LiAc₂TaS₆ (#148) | ML-r²SCAN+rVV10 and r²SCAN | average longitudinal optical (LO) phonon energy: 34 meV
CdSi₃As₃ (#4) | ML-r2SCAN meta-GGA | largest piezoelectric shear constant d: 3.3 pC/N
HfTiRh₆ (#123), neutral vacant Ti site, Ti-rich | ML-r2SCAN meta-GGA | unrelaxed formation energy E_f: 5.0 eV
Hf₂NiN (#11) | ML-r2SCAN meta-GGA | Re(ε) at 633 nm: 1